Compound	Symmetry	Theory	Resistivity ρ at 300 K [uOhm cm]
LiMo3S4	P-1, #2	ML-PBEsol + spin-orbit coupling	185
Ir6Sn5B2	P-62m	ML-PBEsol + spin-orbit coupling	25.1
RbRh2Bi2	I4/mmm	ML-r²SCAN	40.4
La5Mg4Sn4	I4/m	ML-r²SCAN	101